Estimates, from a fitted model

compound | ML-estimated band gap [eV]
ClCr3O4, 2.6
CuLaNdSe3, 1.4
P6_3mc Mg0.08Zn0.92FeMo3O8, 1.2
I-42d Cu0.65In0.0615Ga0.5535Ge0.375S2, 2.3
BiCl2Mg2NaO3, 3.9
Pr0.2Bi8.8S6O7.5, 1.3
Ag4N2Sr, 0.8
In8S11.12Te3.88, 1.9
Tl1.3Li0.7GeS3, 2.4
GaSe0.74Te0.26, 1.8
Zn2Sn2Sb2.85P0.15As, 0.38
GaSb0.82P0.18, 0.8
Sn0.19Ge0.76In0.04Ga0.04Te, 0.62
CsNSTi, 1.8
Ag2GeMgSe4, 1.9
LiBe4P3, 1.7